Estimates, from a fitted model

Columns: ML-estimated band gap E_g [eV]; ML-estimated point of fusion [K]
K2HfTeO6 3.74, 1988
Zr0.8Hf0.2O2 5.15, 2670
CoBr3 (P63/m) 1.88, 488
CuLaCsS3 (#63) 2.17, 1307
PdCs4F6 3.23, 895
SiAg2HgS4 2.20, 1131
Sc(InS2)3 1.56, 1354
Nb2Mn2O7 2.62, 1714
CsZr0.1W1.9O6 3.14, 1399
Tb0.72Lu0.28VO4 3.55, 2007
AlSb0.5As0.5 1.69, 1493
Rb0.01Li0.99F 12.73, 1082
Sr8.007Ge2.043Bi7.949Se6S18 1.09, 1223
Ga5Zn4RbSe12 2.42, 1285
In0.4Al0.6Ag1.75Sb5.75Se11 1.02, 799
Ca2V0.97Nb0.03N3 (#15) 2.13, 1777
PbLi3RbO4 2.66, 1149
Ag2ZrF1.7Br0.3Se2O6 3.13, 879
Cs3Bi1.37Sb0.63Br9 2.43, 952
Lu3VO7 2.51, 2066
Cu3AsS3Se (Pmn21) 1.13, 927
ZrSe1.88S0.12 1.10, 1569
YNaRb2Cl6 (#14) 6.71, 988
Cs2SnBr0.87Cl5.13 4.14, 795
Hf3Mg2Se8 1.60, 1625
GaCl3O9 6.68, 443
BiLaO3 2.70, 1631
BaRbCO3F 6.24, 1287
Ag3PSe3 1.99, 784
FHfN (R-3m) 3.37, 2233
CsSn0.8Pb1.2Cl5 3.94, 691
Na2Zn2S2.7Te0.3 3.06, 1252